* F2 S1 Sr2 [#166]: ML-r2SCAN+rVV10 ΔE to next CB 1.83 eV
* F2 O5 Pa2 Rb2 [#5]: ML-DFT-r2SCAN ΔE to next CB 0.07 eV
* C10H12BrTaO3S [#4]: ML-r2SCAN+rVV10 ΔE to next CB 0.00 eV
* Cl9 Cs3 Ge2 Sn1 [#164]: ML-r2SCAN+rVV10 ΔE to next CB 0.03 eV
* C13H22O5 [#2]: ML-r2SCAN+rVV10 ΔE to next CB 0.11 eV
* Li1 O8 Pa1 V2 [#164]: ML-DFT-r2SCAN ΔE to next CB 0.05 eV
* Ge5 H11 N1 O2 Se1 [#15]: ML-r2SCAN+rVV10 ΔE to next CB 0.16 eV
* Cu1 O8 Tm1 W2 [#13]: ML-DFT-r2SCAN ΔE to next CB 0.08 eV
* Na6 Si1 Te13 Ti1 Zr3 [#2]: ML-r2SCAN+rVV10 ΔE to next CB 0.04 eV
* Y4V2O11 [P-1]: ML-DFT-r2SCAN ΔE to next CB 0.03 eV
* Br4 Tl2 Zn1 [#11]: ML-r2SCAN+rVV10 ΔE to next CB 0.25 eV
* C17H21SbO [#2]: ML-r2SCAN+rVV10 ΔE to next CB 0.06 eV
* Ba1 O11 P2 Ta2 [#2]: ML-DFT-r2SCAN ΔE to next CB 0.08 eV
* KAg2Cl3 [Cmcm]: ML-r2SCAN+rVV10 ΔE to next CB 1.44 eV
* Hf2 O7 Sr1 Ti1 [#5]: ML-DFT-r2SCAN ΔE to next CB 0.04 eV
* C4H8N4 [#14]: ML-r2SCAN+rVV10 ΔE to next CB 0.02 eV
* H8 K1 La1 N4 [#15]: ML-DFT-r2SCAN ΔE to next CB 1.21 eV
* SbRb2F9 [I-4m2]: ML-DFT-r2SCAN ΔE to next CB 2.39 eV
* Se2 Tl1 Y1 [#166]: ML-r2SCAN+rVV10 ΔE to next CB 0.27 eV
* Rb2Sc2O(AlO3)2 [P21/c]: ML-DFT-r2SCAN ΔE to next CB 0.27 eV
* nickel orthosilicate [#122]: ML-DFT-r2SCAN ΔE to next CB 0.10 eV
* LuMg4Al3Zn2Ga2O15 [Pbam]: ML-DFT-r2SCAN ΔE to next CB 0.85 eV
* Br4 O1 Pa1 Tl1 [#164]: ML-r2SCAN+rVV10 ΔE to next CB 0.06 eV
* zinc uranate [#18]: ML-r2SCAN+rVV10 ΔE to next CB 0.01 eV
* CuGaI3Cl [P1]: ML-r2SCAN+rVV10 ΔE to next CB 1.48 eV
* C10H12Ag2O8S2 [#2]: ML-r2SCAN+rVV10 ΔE to next CB 0.20 eV
* Ag3 K1 Na2 Sb2 [#166]: ML-r2SCAN+rVV10 ΔE to next CB 0.91 eV
* N3 Si2 Y1 [#46]: ML-DFT-r2SCAN ΔE to next CB 0.69 eV
* CsLiAl2Te2S2 [C2/m]: ML-r2SCAN+rVV10 ΔE to next CB 0.49 eV
* Cu1 Gd1 O3 [#57]: ML-DFT-r2SCAN ΔE to next CB 0.01 eV
* F4 Li1 Tm1 [#88]: ML-DFT-r2SCAN ΔE to next CB 0.55 eV
* As14H18N6 [P-1]: ML-r2SCAN+rVV10 ΔE to next CB 0.27 eV